Machine-learning estimates, not calculations

Formula & Method & Work of separation per unit area [J/m2] \\
\hline
Hf5Ge3 (10-10) grown on TiIr3 (100) & ML-r2SCAN+rVV10 & 5.73 \\
NiTe2 (0001) grown on Pb (111) & ML-r2SCAN+rVV10 & 0.79 \\